Machine-learning estimates for materials that may not exist:

Formula, Symmetry, Theory, R2SCAN gap with the coupling [eV]
Hf(CN2)2, Pbcn, ML-r²SCAN + spin-orbit coupling, 3.18